Machine-learning estimates, not calculations

Within ML-predicted r2SCAN+rVV10, cubic SrMg(110) covered by tetragonal ZrSiS(001) is found to have a work of interfacial separation of 1.22 J/m2.
tetragonal NbP(001) covered by cubic YRh2(100) was studied in ML-predicted r2SCAN+rVV10, where its work of interfacial separation equals 4.01 J/m2.
Within ML-predicted r2SCAN+rVV10, trigonal GeO2(10-11) covered by tetragonal FeNi(100) (remark: this method failed a lab check: work of separation) is found to have a work of interfacial separation of 2.37 J/m2.
Within ML-predicted r2SCAN+rVV10, orthorhombic Ag3Sn(100) covered by cubic Cu(110) is found to have a work of interfacial separation of 2.47 J/m2.